Machine-learning estimates, not calculations

| Formula | Method | Work of separation [J/m^2] |
|---|---|---|
| I4/mcm V5Si3(101) on P63/mcm Nb5N6(0001) | surrogate r2SCAN+rVV10 | 3.22 |